ML-r²SCAN with HSE06 band edges predicts that NbCrN in contact with Si(100) (remark: this method failed a lab check) has a Schottky barrier Φn of 0.5 eV.
ML-r²SCAN gives Y4B6O15 [C2/c, no. 15] a static dielectric constant ε0 of 11.
ML-r²SCAN gives a (2 0 1)-oriented Ta6IrCu surface [Pm-3, no. 200] an E_surf of 2.9 J/m^2.
ML-r²SCAN with HSE06 band edges gives a silicon substitutional on phosphorus (SiP) in Mg15Sn16GeP32 [I-4, no. 82] (remark: further charges may be stable) a charge-state transition level (-1/0) referenced to the VBM of 0.5 eV.
ML-HSE06 predicts that Ca on Na's site in Na3Ti2SiBi3O12 [P2/c] (remark: further charges may be stable) has a charge-state transition level (0/+1) referenced to the VBM of 3.3 eV.
ML-r²SCAN gives Ca8Al21In7 [Cm, no. 8] an E_f of -0.3 eV/atom.
ML-r²SCAN predicts that Ni3Ge in contact with O-terminated diamond(100) has a γ_int of -0.8 J/m^2.
ML-r²SCAN gives amorphous Fe73Nb16B11 (remark: a learned potential made the glass; the modulus is about 15% above a fully relaxed glass's) an elastic modulus of 148 GPa.
ML-r²SCAN+U predicts that Ba2CuCl2F4 [P-1, no. 2] has a CBM effective mass of 22 m0.
ML-r²SCAN gives a (1 0 6)-oriented Y2Ni2Ga7Ge surface [Amm2, no. 38] a vacuum work function of 4.1 eV.
ML-r²SCAN gives BaPtZnGa [P2/c] a bulk modulus B0 of 55 GPa.
ML-r²SCAN and HSE06 predicts that Mg5I2O12 [P1] has a static dielectric constant ε0 of 9.
ML-r²SCAN with HSE06 band edges gives YIr on β-Ga2O3(-201) (remark: this method failed a lab check) a Schottky barrier Φn of -0.2 eV.
ML-RPBE predicts that a (11-20)-oriented V16Mo16O87Se surface [R3m, no. 160] has a DFT (RPBE) adsorption energy for Cl* of 0.2 eV.
ML-r²SCAN predicts that PtFeB2 [Pnma, no. 62] has a modulus of rigidity (G) of 96 GPa.
ML-r²SCAN predicts that sodium tetrafluoroaurate [I4/mcm, no. 140] has an E_f of -1.9 eV/atom.
ML-r²SCAN+rVV10 with HSE06 band edges predicts that cubic Pt(110) on orthorhombic Sc2Te3(001) (remark: this method failed a lab check) has a Schottky barrier Φn of 0.3 eV.
ML-r²SCAN gives K2Ca(HF2)4 [P4/nnc, no. 126] a mh of 12 m0.
ML-r²SCAN+rVV10 with HSE06 band edges predicts that cubic YIr2(111) on trigonal SrSb2O6(11-20), coincidence cell 2 (remark: this method failed a lab check) has a Schottky barrier Φn of 0.6 eV.
ML-r²SCAN predicts that Cu2BeSnTe4 [I-4, no. 82] has a κL (avg., isotopically pure, 300 K, r2SCAN-BTE) of 10 W/(m K).
ML-HSE06 + spin-orbit coupling predicts that InAs/In0.125Ga0.875As0.125Sb0.875 on In0.55Ga0.45As(001) (remark: this method failed a lab check) has a CBO (In0.125Ga0.875As0.125Sb0.875 relative to InAs) of 0.8 eV.
ML-r²SCAN gives KTa4Tl3GeO14 [C2/c, no. 15] an E_f of -2.5 eV/atom.
ML-r²SCAN+rVV10 gives a cubic BaTe(100)/cubic GaAs(110) junction (remark: this method failed a lab check) an interfacial work of separation of 0.3 J/m^2.
ML-r²SCAN gives La4B2Pt5 [C2/m, no. 12] a modulus of rigidity (G) of 27 GPa.